Machine-learning estimates, not calculations

I4<sub>1</sub>md NbP(101)/Pmn2<sub>1</sub> Cu<sub>2</sub>ZnSiS<sub>4</sub>(110) interface | ML-predicted r2SCAN+rVV10 (remark: this method failed a lab check: work of separation) | work of separation W<sub>sep</sub> 0.84 J/m²
Cmcm CaTi<sub>2</sub>O<sub>4</sub>(021)/F-43m SiC(110) interface | ML-predicted r2SCAN+rVV10 (remark: this method failed a lab check: work of separation) | work of separation W<sub>sep</sub> 3.4 J/m²
R-3c Cr<sub>2</sub>O<sub>3</sub>(10-11)/R-3m BaTiF<sub>6</sub>(01-12) interface | ML-predicted r2SCAN+rVV10 | work of separation W<sub>sep</sub> 0.89 J/m²
Pm-3m Fe<sub>4</sub>N(111)/Pm-3m ZrIr<sub>3</sub>(100) interface | ML-predicted r2SCAN+rVV10 | work of separation W<sub>sep</sub> 5.74 J/m²